Estimates only: a machine-learned model predicted what each named method would give, and no value below is a calculation or measurement. Some random noise has been added.

System: the Ta2Si/Si(100) heterointerface hosting a single In atom replacing Si (remark: an idealized interface); functional: ML-estimated DFT-r2SCAN; interfacial segregation energy: about -0.8 eV.
Our ML-estimated DFT-HSE06 estimate of the binding energy (positive if they attract) (between neutral defects) for H on O's site next to Sb on O's site in MgO (Fm-3m) is 1.3 eV.
For the binding energy (positive if they attract) (between neutral defects) for W on Hf's site next to interstitial B in HfSiO4 (I41/amd), the ML-estimated DFT-HSE06 value is 5.2 eV.
In this work, the work of separation (relaxed, with the impurity staying on whichever surface gives the lower energy) for Ti(0001) on AlF3(01-12) (rhombohedral trifluoride structure) with Zr impurities at 7.6e14 cm⁻² where the two meet (remark: not checked against measurements) at the ML-estimated DFT-r2SCAN level is 0.76 J m-2.
The ML-estimated DFT-r2SCAN prediction for the relaxed separation work (lower of the values for leaving the impurity on the film or on the substrate) of an interface holding 7.3 F atoms per square nanometre between Pd(111) and MoC(10-10) (tungsten carbide structure) (remark: not checked against measurements) is 0.7 J m-2.
Note on Cu(111) bonded to MoB2(10-14) (rhombohedral MoB2 structure) with 4.3e14 atoms/cm² of Mg in between (remark: not checked against measurements): relaxed separation work with ML-estimated DFT-r2SCAN is 1.6 J m-2.
The predicted segregation energy (energy change on moving the dopant from inside the semiconductor to its most stable interface site) for interstitial Ta at the PdCoO2/Si(111) interface (remark: an idealized interface), using ML-estimated DFT-r2SCAN, is about -2.0 eV.
